ML-r2SCAN predicts that a neutral strontium vacancy defect in SrAl9ZrO18B (P63/m) (in the strontium-rich limit) has a formation enthalpy of 10.58 eV.
ML-r2SCAN+rVV10 with HSE06 band edges predicts that Ga (010) bonded to Zr-terminated CaZrO3 (010) has an n-type SBH of 2.04 eV.
ML-HSE06 with spin–orbit coupling predicts that the AlGaN (Al fraction 0.75)/InGaN (In fraction 0.125) heterojunction (substrate: GaN(0001)) (remark: this method failed a lab check) has a valence band offset (Al0.75Ga0.25N relative to In0.125Ga0.875N) of -0.59 eV.
ML-r2SCAN+rVV10 gives Cs2ScS4 (Pbca) a K_0 of 21.7 GPa.
ML-r2SCAN+rVV10 with HSE06 band edges gives CuZn(110) on SiO2(001) (α-cristobalite structure) an n-type SBH of 3.36 eV.
ML-r2SCAN gives TaPdLaO6 (P312) an electron band mass of 3.0 m_0.
ML-r2SCAN+rVV10 predicts that rhombohedral Al2O3 (11-23)/Si3Ge (112) [diamond structure (110)] (remark: this method failed a lab check) has a work of interfacial separation of 1.40 J m⁻².
ML-r2SCAN+U gives the (120) surface of LuFeO3 (Pnma) an ionization potential (IP) of 5.84 eV.